Estimated by a model fitted to DFT

{"formula": "monoclinic HfO2", "case": "first-neighbour pair formed by Li at an interstitial site and Be substituting for Hf", "xc": "ML-estimated HSE06", "remark": "shallow levels aren't counted", "thermodynamic +1/-1 level above the valence band [eV]": 1.14}